Estimates, from a fitted model

For each compound: ML-estimated band gap E_g [eV]; ML-estimated melting point [kelvin]
GaO: 3.39 1600
Mo0.1Hf0.9S2: 1.61 1700
Nd₀.₁₅La₀.₈₅RhO₃: 1.34 1900
H₄Pb₃Se₄Br₄O₄: 2.65 600
K₀.₇₅Na₀.₂₅PbCl₃: 3.66 680
Lu6S11W: 1.66 1800
Lu₂Hg₀.₉₇Zn₀.₀₃S₄: 1.94 1700
Al0.85Ga0.15As: 2.24 1700
MnPS2.13Se0.87 (C2/m): 2.73 1100
Rb₀.₂₅Cs₀.₇₅F: 9.64 950
TmGaO₃: 4.89 2100
Cs₃NdAs₂Se₈: 1.67 940
Y₄GaSbO₉: 4.02 1900
tetragonal SrMgSbF (P4/nmm, No. 129): 1.58 1500
LiGaGe₁.₄Sn₀.₆Se₆: 2.26 940
K2MoCu2S4: 1.82 1200
BaCdSiS₄: 3.74 1400
Rb₂Zn₃(GeS₄)₂: 3.30 1100
CrAg₀.₉₈Cu₀.₀₂Se₂: 0.52 1200
Sr₈PRh₃Se₆S₉: 1.42 1400
Ho₀.₈Er₁.₂O₃: 5.35 2500
Gd₃WO₆Br₃: 3.40 1700
KLaCdSe₃: 2.61 1300
Na₂H₂SO₅: 7.00 730
Bi₁.₇₅Sb₀.₂₅Se₃: 0.58 980
ZnHgS₂: 1.71 1300
cubic Al₀.₂Ga₀.₈As₀.₁₇₃N₀.₈₂₇ (F4̄3m, No. 216): 2.54 1900
Co₃S₃.₆₈N₀.₃₂: 0.43 1300
orthorhombic Mg₁.₉Ca₀.₁PN₃ (Cmc2₁, No. 36): 4.97 1800
Rb₃Eu₄C₃O₉F₅: 2.70 1200
trigonal EuTl₂SiO₄ (P3₂21, No. 154): 2.12 1300
H₉InBr₃N₃: 3.94 560